# Output of a DFT surrogate for materials that may not exist

Task: estimate the ML-r2SCAN+rVV10 result for Hf/Ag site exchange in Y₃Ag₃HfSe₈ (space group R3̄m) (charge: 0).
Answer: ΔE for site exchange of a nearby atom pair 1.37 eV

Q: What does ML-r2SCAN+rVV10 give for Cu/Zr site exchange in Cu₂ZrSe₂S (space group C2/m) (charge: 0)?
A: The ΔE for site exchange of a nearby atom pair is 2.07 eV.

Task: estimate the ML-r2SCAN result for Cu/Si site exchange in Ca₂CuSi₂O₇ (space group P4̄2₁m) (charge: 0).
Answer: ΔE for site exchange of a nearby atom pair 2.07 eV

Task: estimate the ML-r2SCAN result for Zr/Ti site exchange in ordered Zr₀.₇₅Ti₀.₂₅C (space group R3̄m) (charge: 0).
Answer: ΔE for site exchange of a nearby atom pair -0.07 eV

Q: What does ML-r2SCAN+rVV10 give for P and As on each other's sites in Zn2Sn2As3P (space group P2221) (charge: 0)?
A: The ΔE for site exchange of a nearby atom pair is 0.03 eV.

Task: estimate the ML-r2SCAN result for Fe/P site exchange in FeP (space group F4̄3m) (charge: 0).
Answer: ΔE for site exchange of a nearby atom pair 4.18 eV

Task: estimate the ML-r2SCAN result for Ba and Sr on each other's sites in BaSr2MgSi2O8 (space group P-3m1) (charge: 0).
Answer: ΔE for site exchange of a nearby atom pair 0.69 eV

Task: estimate the ML-r2SCAN result for Cu/Si site exchange in TiCuSi (space group Pnma) (charge: 0).
Answer: ΔE for site exchange of a nearby atom pair 1.42 eV

Task: estimate the ML-r2SCAN result for C/I site exchange in C₂₄H₁₂I₄N₂ (space group P1̄) (charge: 0).
Answer: ΔE for site exchange of a nearby atom pair 3.62 eV

Task: estimate the ML-r2SCAN result for V/Ni site exchange in Cr3Si-type V₃Ni (charge: 0).
Answer: ΔE for site exchange of a nearby atom pair 0.58 eV

Q: What does ML-r2SCAN give for Zn/V site exchange in Zn₂V₂O₇ (space group P1̄) (charge: 0)?
A: The ΔE for site exchange of a nearby atom pair is 2.45 eV.

Task: estimate the ML-r2SCAN result for Zr/Ti site exchange in ordered SrZr₀.₂₅Ti₀.₇₅O₃ (space group Pmmm) (charge: 0).
Answer: ΔE for site exchange of a nearby atom pair 0.06 eV

Task: estimate the ML-r2SCAN result for Ni and W on each other's sites in NiW2O7 (space group P2/c) (charge: 0).
Answer: ΔE for site exchange of a nearby atom pair 3.52 eV

Task: estimate the ML-r2SCAN result for Mg/Tb site exchange in TbMgPd (space group P6̄2m) (charge: 0).
Answer: ΔE for site exchange of a nearby atom pair 0.77 eV

Q: What does ML-r2SCAN+U give for Cs/Ti site exchange in Cs₄CoTiO₆ (space group Amm2) (charge: 0)?
A: The ΔE for site exchange of a nearby atom pair is 3.16 eV.

Q: What does ML-r2SCAN give for O and Bi on each other's sites in BiTaO4 (space group Pnc2) (charge: 0)?
A: The ΔE for site exchange of a nearby atom pair is 6.61 eV.

Task: estimate the ML-r2SCAN result for Ag and Ca on each other's sites in CaAgIn3 (space group P21/m) (charge: 0).
Answer: ΔE for site exchange of a nearby atom pair 1.08 eV

Task: estimate the ML-r2SCAN+U result for Rh/Ni site exchange in Sr₂NiRhO₆ (space group I4/m) (charge: 0).
Answer: ΔE for site exchange of a nearby atom pair 1.16 eV

Task: estimate the ML-r2SCAN result for As/In site exchange in In₂AsSe (space group R3̄m) (charge: 0).
Answer: ΔE for site exchange of a nearby atom pair 1.74 eV

Q: What does ML-r2SCAN give for N/Hf site exchange in MgGa₂HfN₄ (space group I4̄2m) (charge: 0)?
A: The ΔE for site exchange of a nearby atom pair is 10.73 eV.

Task: estimate the ML-r2SCAN result for Cr/N site exchange in CrThN₂ (space group Pmmn) (charge: 0).
Answer: ΔE for site exchange of a nearby atom pair 6.52 eV

Task: estimate the ML-r2SCAN result for Se/Al site exchange in AlSe₃Hg₆ (space group Cmmm) (charge: 0).
Answer: ΔE for site exchange of a nearby atom pair 2.20 eV

Task: estimate the ML-r2SCAN result for Hg and Cd on each other's sites in CdHgS2 (space group R3m) (charge: 0).
Answer: ΔE for site exchange of a nearby atom pair 0.00 eV

Q: What does ML-r2SCAN give for Al and Mn on each other's sites in Mn2Pt5Al (space group Pbam) (charge: 0)?
A: The ΔE for site exchange of a nearby atom pair is 0.35 eV.